Surrogate-model predictions

| crystal | symmetry | case | method | remark | result |
|---|---|---|---|---|---|
| rutile tin dioxide | - | Sn–Be defect pair (Sn_{O}–Be_{Sn}) | ML-estimated HSE | - | complex binding energy for Be_{Sn}^{2-} + Sn_{O}^{2+} -> (Be_{Sn}–Sn_{O})^{0} (energy released on pairing) 4.06 eV |
| 2H-molybdenum disulfide | - | Si–O defect pair (Si_{Mo}–O_{S}) | estimated HSE | - | complex binding energy for n-type limit, EF = Ec (energy released on pairing) 0.22 eV |
| bixbyite yttrium oxide | - | Ta–Ga defect pair (Ta_{Y}–Ga_{Y}) | estimated HSE | - | complex binding energy for Ga_{Y}^{0} + Ta_{Y}^{1+} -> (Ga_{Y}–Ta_{Y})^{1+} (energy released on pairing) 0.42 eV |
| magnesium oxide | Fm-3m | N–Ga defect pair (N_{i}–Ga_{Mg}) | surrogate HSE | shallow levels aren't counted | (4+/3+) charge transition level above the VBM 0.1 eV |
| ordered Hf0.5Zr0.5O2 | Pc | W–Sr defect pair (W_{Zr}–Sr_{Hf}), chemically ordered alloy | ML-HSE | - | complex binding energy for Sr_{Hf}^{2-} + W_{Zr}^{0} -> (Sr_{Hf}–W_{Zr})^{2-} (energy released on pairing) 0.18 eV |
| α-alumina | R-3c | Hf–Ba defect pair (Hf_{Al}–Ba_{Al}) | ML-estimated HSE | - | complex binding energy for Ba_{Al}^{1-} + Hf_{Al}^{1-} -> (Ba_{Al}–Hf_{Al})^{2-} (energy released on pairing) 0.25 eV |
| monoclinic HfO2 | P21/c | Ca on Hf's site next to Ca on Hf's site | ML-predicted HSE | - | complex binding energy for Ca_{Hf}^{0} + Ca_{Hf}^{0} -> (Ca_{Hf}–Ca_{Hf})^{0} (energy released on pairing) 0.58 eV |
| cubic BAs | F-43m | Zn on B's site next to interstitial Li | estimated HSE | - | complex binding energy for neutral pair from neutral constituents (energy released on pairing) 2.63 eV |
| alpha-germanium | - | Be–Zn defect pair (Be_{i}–Zn_{Ge}) | surrogate HSE | - | complex binding energy for Zn_{Ge}^{2-} + Be_{i}^{2+} -> (Zn_{Ge}–Be_{i})^{0} (energy released on pairing) 1.58 eV |
| rutile TiO2 | P42/mnm | As on Ti's site next to Lu on Ti's site | ML-estimated HSE | shallow levels aren't counted | (2+/1+) charge transition level above the VBM 0.33 eV |
| monoclinic zirconia | - | Ru_{i} diffusion, 2+ charge state | ML-predicted r²SCAN | - | migration barrier 3.53 eV |
| zinc blende ZnSe | - | F–vacancy defect pair (F_{i}–V_{Se}) | surrogate HSE | - | complex binding energy for p-type limit, EF = Ev (energy released on pairing) 1.06 eV |
| Si2N2O | Cmc21 | Al on Si's site next to S on N's site | surrogate HSE | - | complex binding energy for neutral pair from neutral constituents (energy released on pairing) 5.69 eV |
| bixbyite indium oxide | - | W_{i} diffusion, 4+ charge state | surrogate HSE | - | migration barrier 1.77 eV |
| wurtzite beryllium oxide | - | N_{i} diffusion, 1+ charge state | estimated r²SCAN | - | migration barrier 1.75 eV |
| CuAu-I ordered InGaAs2 | P-4m2 | W on Ga's site next to interstitial K, an ordered alloy | ML-estimated HSE | - | complex binding energy for W_{Ga}^{1+} + K_{i}^{1+} -> (W_{Ga}–K_{i})^{2+} (energy released on pairing) -0.2 eV |
| c-silicon | - | Ni–Pt defect pair (Ni_{i}–Pt_{Si}) | estimated HSE | shallow levels aren't counted | (0/1-) charge transition level above the VBM 0.82 eV |
| beta-silicon nitride | P6_3/m | Si–Be defect pair (Si_{N}–Be_{Si}) | ML-HSE | - | complex binding energy for Be_{Si}^{0} + Si_{N}^{1+} -> (Be_{Si}–Si_{N})^{1+} (energy released on pairing) 4.99 eV |
| garnet YAG | - | migration of the S_{O}–V_{O} pair, 2+ charge state | ML-predicted r²SCAN | - | migration barrier 2.18 eV |
| alpha-gallium nitride | - | Cr–vacancy defect pair (Cr_{i}–V_{N}) | ML-estimated HSE | - | complex binding energy for V_{N}^{1+} + Cr_{i}^{2+} -> (V_{N}–Cr_{i})^{3+} (energy released on pairing) -0.05 eV |
| 4H-silicon carbide | P6_3mc | C–F defect pair (C_{i}–F_{C}) | ML-HSE | - | complex binding energy for EF = Ev + Eg/2 (energy released on pairing) 4.32 eV |
| zinc blende Si0.5Ge0.5 | F-43m | Zn–Ga defect pair (Zn_{Ge}–Ga_{Si}), chemically ordered alloy | estimated HSE | - | complex binding energy for Ga_{Si}^{1-} + Zn_{Ge}^{2-} -> (Ga_{Si}–Zn_{Ge})^{3-} (energy released on pairing) -1 eV |
| α-tin monoxide | P4/nmm | vacancy–W defect pair (V_{O}–W_{Sn}) | ML-HSE | - | complex binding energy for W_{Sn}^{0} + V_{O}^{0} -> (W_{Sn}–V_{O})^{0} (energy released on pairing) 0.29 eV |
| zircon-type ZrSiO4 | - | Br_{i} diffusion, 1+ charge state | ML-estimated r²SCAN | - | migration barrier 0.24 eV |
| β-Ga2O3 | C2/m | Ga on O's site next to a vacancy of Ga | estimated HSE | shallow levels aren't counted | (2+/1+) charge transition level below the CBM 1.35 eV |
| A-lanthanum oxide | - | vacancy–Mo defect pair (V_{La}–Mo_{La}) | ML-predicted HSE | - | complex binding energy for n-type limit, EF = Ec (energy released on pairing) -0.97 eV |
| α-quartz silica | - | Y–Sn defect pair (Y_{Si}–Sn_{Si}) | surrogate HSE | - | complex binding energy for Sn_{Si}^{0} + Y_{Si}^{1-} -> (Sn_{Si}–Y_{Si})^{1-} (energy released on pairing) -0.08 eV |
| InGaZnO4 | P2/m | S on O's site next to Sn on In's site, an ordered alloy | ML-HSE | - | complex binding energy for neutral pair from neutral constituents (energy released on pairing) -0.12 eV |
| hexagonal boron nitride | - | I_{i} diffusion, 1- charge state | estimated r²SCAN | - | migration barrier 0.27 eV |
| cubic diamond (carbon) | - | Li–B defect pair (Li_{i}–B_{C}) | ML-HSE | - | complex binding energy for p-type limit, EF = Ev (energy released on pairing) 1.53 eV |
| hafnon (hafnium silicate) | - | Fe–W defect pair (Fe_{i}–W_{Hf}) | ML-predicted HSE | - | complex binding energy for W_{Hf}^{1+} + Fe_{i}^{1+} -> (W_{Hf}–Fe_{i})^{2+} (energy released on pairing) 0.49 eV |
| cubic Sc2O3 | Ia-3 | Fe on Sc's site next to Li on Sc's site | estimated HSE | - | complex binding energy for neutral pair from neutral constituents (energy released on pairing) 0.82 eV |